## CePaTi<sub>6</sub>AuCN<sub>2</sub> (Pm)
ML-r2SCAN meta-GGA results
plasma energy: 2.07 eV

## a-Ho<sub>0.9</sub>Ge<sub>0.1</sub>O<sub>1.55</sub>/Ge heterojunction
ML-r2SCAN with hybrid band edges results
remark: a learned potential made the glass; this method failed a lab check; 4f levels left out
conduction-band edge of Ho<sub>0.9</sub>Ge<sub>0.1</sub>O<sub>1.55</sub> above that of Ge: 2.44 eV

## glassy Si<sub>14.6</sub>Hf<sub>10.7</sub>W<sub>7.1</sub>O<sub>58.8</sub>N<sub>8.8</sub>
ML-r2SCAN+rVV10 results
remark: a learned potential made the glass
formation energy: -2.73 eV/atom

## Cs8Mo3O12(InO4) (P21)
ML-r2SCAN+U results
shear modulus: 9.3 GPa

## Pb<sub>3</sub>WO<sub>6</sub> (C2/c)
ML-r2SCAN meta-GGA results
r2SCAN high-frequency relative permittivity: 5.07

## glassy gallium-germanium-silicon-tellurium (4 at.% Ga, 4 at.% Ge, 10 at.% Si and 82 at.% Te)
ML-r2SCAN+D3 results
remark: a learned potential made the glass
formation energy: 0.04 eV/atom

## Sc6In2CO (Fm-3m)
ML-r2SCAN meta-GGA results
plasma energy: 2.69 eV

## CaTe<sub>3</sub>SO<sub>13</sub> (P6<sub>3</sub>)
ML-r2SCAN meta-GGA results
predicted E<sub>gap</sub>: 2.77 eV